Learned estimates of DFT results for possibly hypothetical materials

ML-DFT (r2SCAN) gives TlCu2Sb2 in No. 139 a total solar absorptance of an opaque surface of 36.8 %.
ML-DFT (r2SCAN) predicts that LaSmB2S6 in No. 2 has a position of the strongest infrared absorption band of 888 cm-1.